## F<sub>4</sub>Te [Fdd2, No. 43], (010) face
ML-r2SCAN+rVV10 results
ionization energy: 9.08 eV

## O<sub>3</sub>W [P2<sub>1</sub>2<sub>1</sub>2<sub>1</sub>, No. 19], (101) face
ML-r2SCAN meta-GGA results
ionization energy: 8.45 eV

## MgNiO<sub>3</sub> [R-3, No. 148], (10-14) face
ML-r2SCAN meta-GGA results
ionization energy: 6.58 eV

## ReSSe [C2/c, No. 15], (011) face
ML-r2SCAN meta-GGA results
ionization energy: 5.37 eV

## Ca<sub>2</sub>F<sub>20</sub>K<sub>3</sub>Sb<sub>3</sub>Sr<sub>2</sub> [I4<sub>1</sub>/amd, No. 141], (101) face
ML-r2SCAN meta-GGA results
ionization energy: 6.36 eV

## CsCuO2 [C2/m], (10-1) surface
ML-GGA-PBEsol results
ionization energy: 3.96 eV

## Rb2SnO3 [Cmcm], (010) surface
ML-r2SCAN meta-GGA results
ionization energy: 3.59 eV

## Hf<sub>3</sub>La<sub>4</sub>O<sub>12</sub> [P-1, No. 2], (111) face
ML-r2SCAN meta-GGA results
ionization energy: 5.85 eV